- monoclinic Bi1 O2 S1 Sb1 (space group No. 12): ML-r2SCAN predicted logarithmic volume derivative of the minimum direct bandgap 1.86 eV
- orthorhombic B1 Ba4 Mn3 O10 (space group No. 38): ML-r2SCAN+U predicted logarithmic volume derivative of the minimum direct bandgap -1.61 eV
- VMnFeSi (space group F-43m): ML-r2SCAN predicted logarithmic volume derivative of the minimum direct bandgap -0.35 eV
- monoclinic Ge1 Se6 Si1 Sr2 (space group No. 12): ML-r2SCAN predicted logarithmic volume derivative of the minimum direct bandgap 0.95 eV
- triclinic Ga1 In1 Se3 Te1 Zn1 (space group No. 1): ML-r2SCAN+rVV10 predicted logarithmic volume derivative of the minimum direct bandgap -1.91 eV
- monoclinic Br1 K5 O6 (space group No. 12): ML-r2SCAN predicted logarithmic volume derivative of the minimum direct bandgap -2.63 eV
- monoclinic Ca2 Hf1 O6 Ru1 (space group No. 14): ML-r2SCAN+U predicted logarithmic volume derivative of the minimum direct bandgap 0.65 eV
- Ce4Ni3O9 (space group Pnma): ML-r2SCAN+U predicted logarithmic volume derivative of the minimum direct bandgap 1.84 eV